TiN (001) on ZnWO4 (010) was studied in ML-r²SCAN+rVV10 with HSE06 band edges, where its Schottky barrier height for electrons equals 0.16 eV.
Within ML-r²SCAN, SrCr2P2 (I4/mmm, no. 139) is found to have a Drude plasma frequency of 3.24 eV.
Within ML-r²SCAN+U, SrNiCr2O8 (R-3, no. 148) (remark: without LO-TO splitting) is found to have a highest phonon wavenumber at q = 0 (without LO–TO splitting) of 966 cm^-1.
Within ML-r²SCAN, amorphous Mg52Si37Mo11 oxide (remark: a learned potential made the glass) is found to have a formation energy of -2.86 eV per atom.
Within ML-r²SCAN+D3, Ga37Al9Ge27Te27 glass (remark: a learned potential made the glass) is found to have an estimated band gap excluding tail states of 1.42 eV.
Within ML-r²SCAN, the (11-23) surface of ZnMnS2 (R3m) is found to have an ionization potential (IP) of 5.84 eV.
Rb2Nb2P2S11 (P2_1/m, no. 11) was studied in ML-r²SCAN+rVV10, where its incompressibility equals 17.8 GPa.
CrIr2O6 (Pnnm, no. 58) was studied in ML-r²SCAN+rVV10, where its estimated electronic band gap equals 0.00 eV.
Within an ML model of a learned potential, 74.6SiO2·18.3La2O3·7.1TiO2 glass is found to have a density (d) of 3.65 g/cm³.
amorphous Y41Si34Ta12Al13 oxide was studied in ML-r²SCAN (remark: a learned potential made the glass), where its estimated bandgap with tail states equals 4.27 eV.
Within ML-r²SCAN, La3Lu on amorphous Al2O3 (remark: a learned potential made the glass) is found to have an unrelaxed work of separation of 3.45 J m-2.
Within ML-r²SCAN+rVV10, K2Ca2Mg3Si6As10 (Fmm2, no. 42) (at T = 300 K) is found to have a monoisotopic lattice thermal conductivity of 1.66 W/(m K).
The (31-1) surface of TiPdAu3 (Cm) was studied in ML-r²SCAN, where its WF equals 4.79 eV.
Ba3As2O (Pbam) was studied in ML-r²SCAN+rVV10, where its hole effective mass equals 0.70 m_e.
Within ML-r²SCAN+rVV10, AgIBr4 (C2/c, no. 15) is found to have an electron band mass of 1.43 m_e.
An In-for-C substitution in SiC (P3m1, no. 156) was studied in ML-r²SCAN with HSE06 band edges (remark: further charges may be stable), where its transition level ε(−1/0) measured from the VBM equals 2.08 eV.
Within ML-r²SCAN, crystalline TaZrN2 on amorphous HfO2 with 7 O/nm² between them (remark: a learned potential made the glass; this method failed a lab check) is found to have an effective gate work function φm,eff of 4.37 eV.
Within ML-r²SCAN, LuMn2Ge2 (I4/mmm, no. 139) is found to have an incompressibility of 89 GPa.
Mg2YAl5Te5S6 (R-3m, no. 166) was studied in ML-HSE06+D3, where its estimated electronic band gap equals 2.75 eV.
Ge on Mg's site in MgGeO3 (R3c) (in the growth that favours it most) was studied in ML-r²SCAN with HSE06 band edges (remark: further charges may be stable), where its midgap formation energy equals -0.90 eV.
Ba0.5Pb0.5ZrO3/PbZrO3 on La0.5Bi0.5InO3(001) was studied in an ML model of a dielectric-dependent hybrid + spin-orbit coupling (remark: this method failed a lab check), where its valence band step from PbZrO3 to Ba0.5Pb0.5ZrO3 equals -0.24 eV.
YSc5Pt2Rh11 (P3c1) was studied in ML-r²SCAN, where its incompressibility equals 187 GPa.
Within ML-RPBE, the (100) surface of Sr4NiO5 (Cc) is found to have an OOH adsorption energy (RPBE) of 3.13 eV.
Cs2Eu3IF16 (C2/c, no. 15) was studied in ML-r²SCAN, where its electron band mass equals 43 m_e.
Within ML-r²SCAN+rVV10 with HSE06 band edges, P63/mmc InSe(0001) on I4/mmm Ba2ZrO4(001) is found to have a valence band step from Ba2ZrO4 to InSe of -0.35 eV.
amorphous Hf92Si8 oxynitride with 15% N was studied in ML-r²SCAN (remark: a learned potential made the glass), where its ε(0) equals 19.5.
A N-for-O substitution in cubic perovskite SrSiO3 was studied in ML-r²SCAN with HSE06 band edges (remark: further charges may be stable), where its transition level ε(−1/0) measured from the VBM equals 2.28 eV.
Within ML-r²SCAN, Sr2Pd3O8 (C2/m, no. 12) is found to have a static k value of 10.9.
Cr2ZrGe4O12 (P4/nbm) was studied in ML-r²SCAN+U (remark: without LO-TO splitting), where its highest phonon wavenumber at q = 0 (without LO–TO splitting) equals 883 cm^-1.
K2NaUTe4 (P2/m, no. 10) was studied in ML-r²SCAN+rVV10, where its hole effective mass equals 1.84 m_e.
Within ML-r²SCAN, TiCu2Al on Ga2AsSb(001) is found to have an areal energy density of the interface of 0.87 J m-2.
Si0.91Mg0.05B0.04O0.366N1.042 glass was studied in ML-r²SCAN (remark: a learned potential made the glass), where its ε(0) equals 7.7.